Machine-learning estimates, not calculations

zinc-blende GaSb, substitutional O on the Sb sublattice beside As substituting for Ga by estimated HSE06 → binding energy when E_F lies at the conduction band's bottom 0.97 eV
Hf0.5Zr0.5O2 in hafnia's polar orthorhombic form, with Hf and Zr in alternate (001) planes, I_O-Co_i complex by ML-estimated HSE06 (remark: shallow levels aren't counted) → transition level above valence band (+7/+6) 0.29 eV
zinc-blende GaAs (space group F-43m), As on Ga's site next to In on Ga's site by surrogate HSE06 (remark: shallow levels aren't counted) → ε(+2/+1) − E_V 0.46 eV
bulk 2H-MoS2, first-neighbour pair formed by F on the S sublattice and Se at a site normally held by S by surrogate HSE06 → association energy for F_S(+1) + Se_S(0) → F_S–Se_S(+1) 0.03 eV
α-quartz SiO2, Sn substituting for Si beside Br replacing an O atom by surrogate HSE06 (remark: shallow levels aren't counted) → transition level above valence band (+2/+1) 0.16 eV
YOF (space group R-3m), migration of interstitial W, rhombohedral, charge +4 by ML-r2SCAN → activation energy for migration 1.87 eV
bixbyite Y2O3, Ba substituting for Y paired with Ga at an Y site by ML-HSE06 → energy gain upon Ba_Y(0) + Ga_Y(0) → Ba_Y–Ga_Y(0) 0.94 eV
θ-Al2O3, As occupying one O site adjacent to the N-on-O substitution by ML-HSE06 (remark: shallow levels aren't counted) → transition level above valence band (+4/+3) 0.36 eV
GaN (space group P63mc), diffusing Te interstitials with charge +2, wurtzite by estimated r2SCAN → rate-limiting migration barrier 1.2 eV
rock-salt MgO, N at an interstitial site and one Fe atom in place of a host Mg atom on neighbouring sites by ML-HSE06 → binding energy (positive if they attract) (Fe_Mg(+1) + N_i(+2) → Fe_Mg–N_i(+3)) -0.65 eV
SiC (space group F-43m), interstitially diffusing Re in the 0 charge state, 3C by surrogate r2SCAN → rate-limiting migration barrier 1.89 eV
BN (space group P63/mmc), Re migration by the interstitial mechanism, hexagonal, charge 0 by ML-estimated r2SCAN → kinetic barrier to long-range diffusion 0.56 eV